Surrogate-model predictions

Compound & Case & Method & Remark & Result \\
\hline
4H-SiC & nitrogen–copper complex (N_C–Cu_C) & estimated HSE06 & shallow levels aren't counted & (-1/-2) CTL above the VBM 2.34 eV \\
ferroelectric orthorhombic HfO₂ & fluorine–arsenic complex (Fᵢ–As_Hf) & ML-HSE06 & - & E_bind for (As_Hf–Fᵢ)⁰ from As_Hf⁺¹ + Fᵢ⁻¹ (positive means attraction) 0.62 eV \\